Learned estimates of DFT results for real and hypothetical materials:

With ML-r2SCAN meta-GGA, we obtain for the (102) Co2ZrSn surface (space group P4/mmm) a work function of 4.15 eV.